# Output of a DFT surrogate for possibly hypothetical materials

When a-HfSiO4 with a crystalline W3PdC4 metal gate, with 4.5 interfacial O atoms per nm² is calculated with ML-r2SCAN (remark: a learned potential made the glass), the unrelaxed work of separation is 1.61 J/m².
We ran ML-r2SCAN on largely disordered PbTa on amorphous ZrO2 (remark: a learned potential made the glass) and found that its unrelaxed work of separation is 1.12 J/m².
When a-SiO2 with a Ru3Os metal gate is calculated with ML-r2SCAN (remark: a learned potential made the glass), the unrelaxed work of separation is 0.87 J/m².
We ran ML-r2SCAN on a-Al2O3 with a Sb3Sn metal gate (remark: a learned potential made the glass) and found that its unrelaxed work of separation is 0.27 J/m².
When a-HfSiO4 with a Ca3Sr metal gate is calculated with ML-r2SCAN (remark: a learned potential made the glass), the unrelaxed work of separation is 2.72 J/m².
We ran ML-r2SCAN on a-ZrO2 with a Ga3Ru metal gate (remark: a learned potential made the glass) and found that its unrelaxed work of separation is 0.94 J/m².
We ran ML-r2SCAN on a-HfO2 with a NbMn metal gate (remark: a learned potential made the glass) and found that its unrelaxed work of separation is 3.01 J/m².
When a-Al2O3 with a Ti3Ni metal gate is calculated with ML-r2SCAN (remark: a learned potential made the glass), the unrelaxed work of separation is 3.61 J/m².